These notes report only estimates from a machine-learned model of what the named methods would give, not calculations or measurements. Some random noise has been added.

Density functional theory with ML-predicted HSE06 puts the binding energy (positive if they attract) (between neutral defects) for a Bi_In-Mnᵢ pair in CuAu-I ordered In₀.₅Ga₀.₅As (ordered alloy) at 0.1 eV.
For reference, the ML-predicted HSE06 pairing energy (neutral pair from neutral constituents, positive if bound) for a Cr interstitial complexed with substitutional Mo on the B site (Cr(i)–Mo(B)) in cubic BAs (F-43m) is about 2.2 eV.
For substitutional chlorine on the oxygen site next to interstitial hydrogen in monoclinic zirconia, the binding energy of the complex for neutral defects (energy released on pairing) expected from ML-predicted HSE06 is 0.26 eV.
For a complex of a C substitutional on B and an Y substitutional on B in h-BN (P6₃/mmc), ML-predicted HSE06 gives the E_bind (energy cost of separating the pair) for neutral pair from neutral constituents as 0.98 eV.
The ML-predicted HSE06 result for the association energy (neutral defects, positive if bound) of the Y–Cl complex (Y$_\text{Zn}$–Cl$_\text{i}$) in zinc blende SZn is about 3.0 eV.
For the complex binding energy (positive = bound) for neutral defects for the P–Se complex (P$_\text{O}$–Se$_\text{O}$) in ceria (CeO$_{2}$), the ML-predicted HSE06 value is about 1.2 eV.
In the ML-predicted HSE06 description of the Bi_O–F_O center in antiferrodistortive SrTiO3, the binding energy (positive if they attract) (between neutral defects) is about 1.8 eV.
With exchange and correlation described by ML-predicted HSE06, the binding energy of the complex (neutral pair from neutral constituents, > 0 is attractive) for Ni_Sc-Au_Sc in C-type scandium(III) oxide is 0.8 eV.
The pairing energy for neutral pair from neutral constituents (energy released on pairing) that ML-predicted HSE06 assigns to Mg on Si's site next to interstitial W in ZrSiO4 (I41/amd) is 7.6 eV.
System: a pair made of interstitial Na and Re at the B position (Naᵢ–Re_B) in cubic BAs; functional: ML-predicted HSE06; complex binding energy for neutral defects (positive means attraction): 1.90 eV.
Next is the chromium–sulfur complex (CrGa–SSb) in GaSb-I, where ML-predicted HSE06 puts the E_bind for neutral pair from neutral constituents (energy released on pairing) at about 0.8 eV.
What does ML-predicted HSE06 give for the binding energy (positive if they attract) (between neutral defects) of an arsenic atom occupying an oxygen lattice site paired with the iron interstitial in rutile germanium dioxide (P4$_{2}$/mnm)? 2.6 eV.
We report the ML-predicted HSE06 binding energy (positive if they attract) (between neutral defects) for a titanium–copper defect pair (Ti_Be–Cu_i) in wurtzite BeO as 0.8 eV.
The predicted pairing energy for neutral defects (positive if bound) for a Fe–Ta defect pair (Fe_i–Ta_i) in ceria (CeO2) (Fm-3m), using ML-predicted HSE06, is 0.1 eV.
For H on the C site paired with Be on the Si site in 4H-SiC, we find the ML-predicted HSE06 complex binding energy (neutral defects, isolated defects minus complex) to be 2.53 eV.
